crystal	space group	system	functional	remark	result
CsNaPbF6	P312	-	ML-r²SCAN	without LO-TO splitting	top zone-centre optical mode 489 cm-1
a-(In2O3)0.661(Ga2O3)0.125(WO3)0.214	-	-	ML-r²SCAN with HSE06's shift	a learned potential made the glass; this method failed a lab check	predicted Tauc optical gap 2.96 eV
InGaSb (In fraction 0.3125)–InAsSb (Sb fraction 0.125) heterointerface, coherently strained to (001)-oriented GaSb	-	-	ML-HSE06 + SOC	this method failed a lab check	conduction band offset of InAs0.875Sb0.125 with respect to In0.3125Ga0.6875Sb -0.77 eV
CrP4	C2/c	Cr and P on each other's sites, charge: 0	ML-r²SCAN	-	formation energy of a pair of neighbouring anti-site defects 3.02 eV
V in Rh at 900 K	-	-	ML-r²SCAN	-	free energy change per solute atom on segregation from the bulk to grain boundaries -0.12 eV
cubic Ta3Mo5	Im-3m	-	ML-r²SCAN	-	ρ(300 K) 4.9 micro-ohm cm
orthorhombic Be31CoO32	Fmm2	-	ML-r²SCAN	-	mean linear CTE at 300 K 4.6 ppm/K
monoclinic Rh2NbO3(PO4)	Cm	-	ML-r²SCAN+U	-	effective mass of a hole (m*_h) 2.67 m_e
SrCa2InO	P4/mmm	(113) surface	ML-r²SCAN+rVV10	-	γ_surf 0.89 J/m²
tetragonal MgPd2Ga	P4/mmm	Vac_Pd⁰ defect, Pd-rich regime	ML-r²SCAN	-	formation energy 1.31 eV
Ag2SrMgF8	P-1	-	ML-HSE	-	predicted band gap 2.91 eV
Ba2Ir2Sn3	C2/m	-	ML-r²SCAN	-	modulus of rigidity 30.8 GPa